Estimates for ideal, clean interfaces

ML-predicted r2SCAN+rVV10 gives LaPd3(111) (Pm-3m) grown on Pt2Si(100) (I4/mmm) an interfacial work of separation of 2.85 J m-2.
ML-predicted r2SCAN+rVV10 gives ScSe(100) (Fm-3m) grown on Sr3Ti2O7(001) (I4/mmm) (remark: this method failed a lab check: work of separation) an interfacial work of separation of 1.75 J m-2.
ML-predicted r2SCAN+rVV10 gives ScAs(100) (Fm-3m) grown on ScTe(10-11) (P63/mmc) an interfacial work of separation of 0.98 J m-2.
ML-predicted r2SCAN+rVV10 gives Pmc21 AlGaN2(010) [wurtzite (10-10)] on P212121 ZnO2H2(001) an interfacial work of separation of 1.89 J m-2.
ML-predicted r2SCAN+rVV10 predicts that P63/mmc Nb2GaC(10-10) on Pm-3m Ba3SnO(110) has an interfacial work of separation of 1.01 J m-2.
ML-predicted r2SCAN+rVV10 gives NiSi(011) (Pnma) grown on Ta3AlC2(0001) (P63/mmc) an interfacial work of separation of 4.76 J m-2.
ML-predicted r2SCAN+rVV10 predicts that CuAu(001) (P4/mmm) grown on TlBiS2(0001) (R-3m) (remark: this method failed a lab check: work of separation) has an interfacial work of separation of 0.74 J m-2.
ML-predicted r2SCAN+rVV10 gives Pm-3n Nb3Te(110) on I-42d ZnSnSb2(110) (remark: this method failed a lab check: work of separation) an interfacial work of separation of 3.14 J m-2.
ML-predicted r2SCAN+rVV10 predicts that As(0001) (R-3m) grown on Pd(111) (Fm-3m) has an interfacial work of separation of 2.16 J m-2.
ML-predicted r2SCAN+rVV10 gives Co2MnGa(110) (Fm-3m) grown on SrHg(110) (Pm-3m) an interfacial work of separation of 2.22 J m-2.
ML-predicted r2SCAN+rVV10 gives CoPt(001) (P4/mmm) grown on VB(010) (Cmcm) an interfacial work of separation of 5.76 J m-2.
ML-predicted r2SCAN+rVV10 predicts that ZrB2(0001) (P6/mmm) grown on K3Sb(0001) (P63/mmc) (remark: this method failed a lab check: work of separation) has an interfacial work of separation of 1.02 J m-2.